Machine-learning estimates, not calculations

Within ML-predicted r²SCAN+rVV10, Cmcm NiB(010) on C2/m BaBiO3(111) (remark: this method failed a lab check: work of separation) is found to have a work of separation of 1.79 J/m².
Within ML-predicted r²SCAN+rVV10, Cmmm Ta5B6(010) on P63/mmc Nd(0001) is found to have a work of separation of 3.66 J/m².